Surrogate-model predictions

Within ML-estimated r2SCAN+rVV10, Pm-3m ScPt3(100) on Cmcm ScGe2(010) is found to have a work of separation of 4.1 J/m².
Pm-3m ZrRu(100) on Fm-3m LaS(100) was studied in ML-estimated r2SCAN+rVV10, where its work of separation equals 2.6 J/m².
Within ML-estimated r2SCAN+rVV10, hexagonal Co (0001)/tetragonal CuAu (110) is found to have a work of separation of 3.3 J/m².
Within ML-estimated r2SCAN+rVV10, B2 YAg (110)/hexagonal NbB2 (11-20) is found to have a work of separation of 3.1 J/m².
a film of Re (0001) on Ta-terminated tungsten carbide-structured TaN (0001) was studied in ML-estimated r2SCAN+rVV10 (remark: this method has passed no lab check, and failed one on pairs that react), where its work of separation equals 6.2 J/m².
Within ML-estimated r2SCAN+rVV10, orthorhombic CuTe (001)/hexagonal Ti2GaC (0001) is found to have a work of separation of 2.5 J/m².
Pm-3m ScPd3(111) on P63mc ZnO(0001)B was studied in ML-estimated r2SCAN+rVV10 (remark: this method failed a lab check: work of separation), where its work of separation equals 2.4 J/m².
Within ML-estimated r2SCAN+rVV10, hexagonal WC (10-10)/cubic MgAg (100) is found to have a work of separation of 2.9 J/m².
Within ML-estimated r2SCAN+rVV10, cubic V3Sn (100)/cubic MgAu (110) is found to have a work of separation of 2.1 J/m².
Within ML-estimated r2SCAN+rVV10, Cmcm LaRh(010) on Pnma Ca2Si(001) (remark: this method failed a lab check: work of separation) is found to have a work of separation of 1.2 J/m².
NiAs-type RhTe (10-11)/orthorhombic CaH2 (001) was studied in ML-estimated r2SCAN+rVV10 (remark: this method failed a lab check: work of separation), where its work of separation equals 1.1 J/m².
Within ML-estimated r2SCAN+rVV10, orthorhombic YSi (001)/fcc Cu (111) is found to have a work of separation of 2.3 J/m².
hexagonal Mg (10-10)/C15 YRh2 (111) was studied in ML-estimated r2SCAN+rVV10, where its work of separation equals 2.5 J/m².
Ba(110) on Ta-ended Ta2N(0001) (ε-Fe2N structure) was studied in ML-estimated r2SCAN+rVV10 (remark: this method has passed no lab check, and failed one on pairs that react), where its work of separation equals 2.1 J/m².
Within ML-estimated r2SCAN+rVV10, cubic Ge (100)/cubic CaSe (100) is found to have a work of separation of 0.9 J/m².
cubic FeCo (110)/tetragonal BiOI (001) was studied in ML-estimated r2SCAN+rVV10 (remark: this method failed a lab check: work of separation), where its work of separation equals 0.8 J/m².
cubic ErSb (100)/cubic RuAl (100) was studied in ML-estimated r2SCAN+rVV10, where its work of separation equals 3.9 J/m².
Within ML-estimated r2SCAN+rVV10, spinel MgIn2S4 (100)/β-In2S3 (001) is found to have a work of separation of 0.4 J/m².
Within ML-estimated r2SCAN+rVV10, hexagonal LaCu2 (10-11)/tetragonal Zr3Ge (100) is found to have a work of separation of 2.5 J/m².
Within ML-estimated r2SCAN+rVV10, tetragonal Li2CN2 (101)/orthorhombic TlAgTe (001) is found to have a work of separation of 0.3 J/m².
Within ML-estimated r2SCAN+rVV10, a film of Al3Sc (111) on Re-terminated ReB2 (0001) (remark: this method has passed no lab check, and failed one on pairs that react) is found to have a work of separation of 4.2 J/m².
Cmcm HfGe2(010) on Fd-3m Si(100) was studied in ML-estimated r2SCAN+rVV10 (remark: this method failed a lab check: work of separation), where its work of separation equals 3.1 J/m².
Within ML-estimated r2SCAN+rVV10, cubic V3Ge (110)/tetragonal AlGaAs2 (100) [zincblende (110)] (remark: this method failed a lab check: work of separation) is found to have a work of separation of 3.4 J/m².
Within ML-estimated r2SCAN+rVV10, P-62m Pd2Si(11-21) on Fm-3m Au(111) is found to have a work of separation of 2.5 J/m².